Estimates for ideal, clean interfaces

With surrogate r2SCAN+rVV10, we obtain for P63/mmc NiAs(10-10) on R-3 CaSnF6(01-12) (remark: this method failed a lab check: work of separation) an interfacial work of separation of 0.31 J/m2.